Estimates for ideal, clean interfaces

R-3m PdCoO2(01-15) on P63/mmc SrCuAs(0001); ML-estimated r2SCAN+rVV10 (remark: this method failed a lab check: work of separation); interfacial work of separation 1.71 J/m2
film of cubic NbC (100) on tetragonal SnO$_{2}$ (110); ML-estimated r2SCAN+rVV10 (remark: this method failed a lab check: work of separation); interfacial work of separation 1.18 J/m2
film of CrB-type TaB (010) on rhombohedral RbTmS$_{2}$ (10$\bar{1}$1); ML-estimated r2SCAN+rVV10 (remark: this method failed a lab check: work of separation); interfacial work of separation 1.52 J/m2
film of fcc Au (110) on orthorhombic Ag$_{2}$BaSnS$_{4}$ (100); ML-estimated r2SCAN+rVV10 (remark: this method failed a lab check: work of separation); interfacial work of separation 0.94 J/m2